# Estimates from a network trained on simulations for materials that may not exist (not first-principles results)

* FeCdO4 (space group Cmmm, No. 65): ML-r2SCAN+U minimum principal-axis bare plasma energy ħω_p,min 1.1 eV
* Mg4SnHf (space group C2/m, No. 12): ML-DFT-r2SCAN minimum principal-axis bare plasma energy ħω_p,min 3.5 eV
* Y9U5O5 (space group P4/n): ML-DFT-r2SCAN minimum principal-axis bare plasma energy ħω_p,min 1.3 eV
* AuPtScY (space group Amm2, No. 38): ML-DFT-r2SCAN minimum principal-axis bare plasma energy ħω_p,min 3.2 eV
* Ca7Ti4SiNi2C4 (space group P1, No. 1): ML-DFT-r2SCAN minimum principal-axis bare plasma energy ħω_p,min 0.8 eV
* Sn2Pt3Ir (space group I-42d, No. 122): ML-DFT-r2SCAN minimum principal-axis bare plasma energy ħω_p,min 2.7 eV
* Ni2MgSrGe2S (space group R-3m, No. 166): ML-DFT-r2SCAN minimum principal-axis bare plasma energy ħω_p,min 1.8 eV
* Pt2PdGa8Se (space group P63/mmc, No. 194): ML-DFT-r2SCAN minimum principal-axis bare plasma energy ħω_p,min 4.5 eV